Estimates from a network trained on simulations for materials that may not exist (not calculations):

Calculations on amorphous Ti0.74Al0.16Si0.1Ox with ML-r²SCAN with HSE06's shift (remark: a learned potential made the glass; this method failed a lab check) yield an estimated Tauc gap energy E_T of 4.11 eV.